# Output of a DFT surrogate for real and hypothetical materials

ML-r²SCAN run on NbCuAg2Se4 (P-42m, tetragonal) finished: predicted band gap = 1.44 eV
ML-r²SCAN+U run on VMg3PO8 (P321, trigonal) (remark: without LO-TO splitting) finished: highest zone-center phonon = 1043 cm⁻¹
ML-r²SCAN+rVV10 with HSE06 band edges run on Fm-3m RbI(100) grown on Pnma CaSnO3(010) finished: valence offset (film less substrate) = 0.79 eV
ML-HSE06 with spin–orbit coupling run on interface of Ga0.5625In0.4375As with MgSe on InP(001) (remark: this method failed a lab check) finished: electron barrier from the first layer into the second = 1.02 eV
an ML model of the study of adsorption in HSE06 (starting from r²SCAN's structures) run on Nb2TaYO6(1 2 2) slab (Amm2, orthorhombic) finished: adsorption energy of F by HSE06 = -2.46 eV
ML-r²SCAN with HSE06 band edges run on Y2BiN3 (Cmc21), Li on Y's site (remark: further charges may be stable) finished: transition level above valence band (+1/0) = 0.29 eV
ML-r²SCAN with HSE06 band edges run on AlPO4 (P2/c), interstitial P, in the growth that favours it most (remark: further charges may be stable) finished: formation energy with Fermi level in mid gap = 5.65 eV
ML-G0W0 with spin-orbit coupling run on W2HfO8 (P-3m1, trigonal) finished: predicted band gap = 6.17 eV